Compound  Space group  Method  Largest site-resolved magnetic moment [μ_B]
As1 Ca1 Cr1 F1  R-3m, rhombohedral  ML-r2SCAN+rVV10  3.4
B3 Re2  R-3m, rhombohedral  ML-r2SCAN meta-GGA  0.23
Cr1 Cu1 P2 Te6  P21/c, monoclinic  ML-r2SCAN+rVV10  3.1
Ag1 Cu6 O12 V2  P2/m, monoclinic  ML-r2SCAN meta-GGA  0.6